Machine-learning estimates, not calculations

With surrogate hybrid DFT (HSE06), we obtain for a pair made of a Nb-for-Ga substitution and a Mo-for-Ga substitution (NbGa–MoGa) in beta-gallium oxide a binding energy (positive if they attract) (Mo_Ga(+2) + Nb_Ga(+2) → Mo_Ga–Nb_Ga(+4)) of -1.26 eV.

Calculations on a pair made of a N-for-O substitution and a F-for-O substitution (NO–FO) in wurtzite zinc oxide (space group P63mc) with ML-predicted hybrid DFT (HSE06) yield a binding energy (positive if they attract) (Fermi level at the valence band's top) of -1.25 eV.

Calculations on a pair made of a native Hf interstitial and a Cu interstitial (Hf_i–Cu_i) in hafnium oxide (space group Pca21) with ML-predicted hybrid DFT (HSE06) yield a binding energy (positive if they attract) (between neutral defects) of 1.17 eV.

Calculations on v_O-mediated Te_O diffusion in α-quartz silica (+2 charge state) with ML-predicted DFT (r2SCAN) yield a migration barrier of 4.03 eV.

Calculations on C on Zr's site next to a vacancy of O in monoclinic ZrO2 (space group P21/c) with ML-predicted hybrid DFT (HSE06) yield a binding energy (positive if they attract) (C_Zr(+1) + v_O(+2) → C_Zr–v_O(+3)) of 1.08 eV.

With ML-predicted hybrid DFT (HSE06), we obtain for N interstitial migration in 4H-silicon carbide (+1 charge state) a migration barrier of 2.68 eV.

With ML-hybrid DFT (HSE06), we obtain for a pair made of a Na interstitial and a substitutional N atom (Na_i–N_C) in carbon (space group Fd-3m) (remark: shallow levels aren't counted) a transition level above valence band (+2/+1) of 1.48 eV.

Calculations on a pair made of a Li interstitial and a Cr interstitial (Li_i–Cr_i) in zinc-blende gallium arsenide with ML-estimated hybrid DFT (HSE06) (remark: shallow levels aren't counted) yield a transition level above valence band (+2/+1) of 0.61 eV.